Estimates, from a fitted model

# ML-estimated dielectric constant ε_∞; ML-estimated bulk modulus B [GPa]
Ba2CaCl2O2: 3.34, 52
PbZr0.21Ti0.79O3: 5.8, 76
EuI2O8: 3.67, 54
K2AlCsF6: 1.95, 35.6
Sr2SbN3: 5.5, 84
Zn0.6Sr0.4O (Fm-3m, cubic): 3.92, 120
CuCs3Cl5: 2.74, 14.3
CeFeO3: 5.9, 166
Co2S3: 13.9, 104
S3Bi4O12: 4.63, 49.4
Bi0.05Y0.95PO4: 3.13, 143
Fe2La2Se5 (Cmc2_1, orthorhombic): 11.0, 65
W3Fe2O8: 5.7, 154